# A fitted model's guesses for known or invented materials (not simulated directly)

Task: estimate the ML-HSE06 + SOC result for the junction between Ga0.625In0.375As and Al0.125Ga0.875As0.9375Sb0.0625 (substrate: GaP0.5Sb0.5(001)) (remark: this method failed a lab check).
Answer: electron barrier from the first layer into the second 0.3 eV

Task: estimate the ML-r2SCAN+rVV10 result for Ge2Te2Se (Fdd2).
Answer: predicted band gap 1.3 eV

Task: estimate the ML-DFT-HSE06 result for AsSbTeSe glass (atomic ratio As:Sb:Te:Se = 32:27:37:4) (remark: a learned potential made the glass).
Answer: predicted gap without tail states 1.3 eV

Q: What does ML-r2SCAN+rVV10 give for Fm-3m MgO(100) on Pm-3m PbTiO3(100) (remark: this method failed a lab check)?
A: The work of separation is 1.8 J/m².

Task: estimate the ML-r2SCAN+rVV10 result for 1L-HfS2 in contact with Cu(111).
Answer: unrelaxed work of separation 1.0 J/m²

Task: estimate the ML-DD-RSH-CAM result for P on Zn's site in BeZnP4 (P43) (remark: further charges may be stable).
Answer: transition level above valence band (0/-1) 1.7 eV

Q: What does ML-DFT-r2SCAN give for SrTa6IrO8 (Pbcm)?
A: The plasma frequency is 2.5 eV.

Task: estimate the ML-r2SCAN+rVV10 with HSE06 band edges result for 1L-MoSi2N4 in contact with RhTe2 (remark: this method failed a lab check).
Answer: electron barrier 1.4 eV

Q: What does an ML model of a learned potential give for amorphous Si50Mg39Zr11 oxide?
A: The density is 2.9 g/cm³.

Q: What does ML-r2SCAN+rVV10 give for P–Hf–O glass (16.2 at.% P, 14.4 at.% Hf and 69.4 at.% O) (remark: a learned potential made the glass)?
A: The Young's modulus is 74 GPa.

Q: What does ML-DFT-r2SCAN give for Zn27Fe3Ag (Cmmm)?
A: The plasma frequency is 3.8 eV.

Q: What does an ML model of a dielectric-dependent hybrid + SOC give for the junction between β-Ga1.25Al0.75O3 and β-Al1.25In0.5Ga0.25O3 (substrate: β-AlGaO3(−201)) (remark: this method failed a lab check)?
A: The electron barrier from the first layer into the second is -0.1 eV.

Q: What does ML-DFT-r2SCAN give for PbP9(010) (P2_1)?
A: The surface energy is 0.2 J/m2.

Q: What does ML-r2SCAN+rVV10 give for Si–Te–Zr–Ga–O glass (12.8 at.% Si, 12.1 at.% Te, 7.4 at.% Zr, 1.3 at.% Ga and 66.4 at.% O) (remark: a learned potential made the glass)?
A: The Young's modulus is 61 GPa.

Task: estimate the ML-r2SCAN+rVV10 result for Ge4Te2SO (Pbcm).
Answer: formation energy -0.3 eV/atom

Task: estimate the ML-DFT-r2SCAN result for HgInCo4Se8 (F-43m) (remark: without LO-TO splitting).
Answer: highest zone-center phonon 272 cm-1